Machine-learning estimates, not calculations

Crystal, Functional, Remark, Work of separation [J/m²]
P63/mmc Ti3SiC2(0001) on F-43m CdS(111)A, surrogate r²SCAN+rVV10, this method failed a lab check: work of separation, 3.55